A fitted model's guesses for known or invented materials:

TiNbGe2RhN2 in Cm was studied in ML-r²SCAN (remark: without LO-TO splitting), where its highest-frequency Γ mode without LO–TO splitting equals 638 1/cm. Within ML-r2SCAN+rVV10, CaCdSiS4 in Ama2 (remark: without LO-TO splitting) is found to have a highest-frequency Γ mode without LO–TO splitting of 558 1/cm. Within ML-r2SCAN+U, Ba3Fe2SbO9 in P-3m1 (remark: without LO-TO splitting) is found to have a highest-frequency Γ mode without LO–TO splitting of 672 1/cm. SrRhLa2 in Cmcm was studied in ML-r²SCAN (remark: without LO-TO splitting), where its highest-frequency Γ mode without LO–TO splitting equals 130 1/cm. BaFe13 in Fm-3c was studied in ML-r²SCAN (remark: without LO-TO splitting), where its highest-frequency Γ mode without LO–TO splitting equals 310 1/cm. RbV(SO4)2 in R-3 was studied in ML-r2SCAN+U (remark: without LO-TO splitting), where its highest-frequency Γ mode without LO–TO splitting equals 1249 1/cm. Within ML-r²SCAN, RbAsF6 in R-3 (remark: without LO-TO splitting) is found to have a highest-frequency Γ mode without LO–TO splitting of 684 1/cm. BaAgAsS3 in P213 was studied in ML-r²SCAN (remark: without LO-TO splitting), where its highest-frequency Γ mode without LO–TO splitting equals 376 1/cm.